Neural-network predictions (not calculations).

ML-r2SCAN+rVV10 run on MgGe₂Se₅ (space group C2/m) finished: effective mass of a hole (m*h) = 1.01 m₀
ML-DFT-r2SCAN run on HgZn₄Mg₂Sr₂S₉ (space group P1̄) finished: effective mass of a hole (m*h) = 1.41 m₀
ML-HSE06 with spin-orbit coupling where it matters, averaged at 300 K, over all directions run on AlGaZn₄As₂Te₄ (space group P2), carriers: holes finished: direction-averaged hole mass from HSE06 = 0.43 m₀
ML-DFT-r2SCAN run on Mg3Al3N5 (space group R3m) finished: effective mass of a hole (m*h) = 2.47 m₀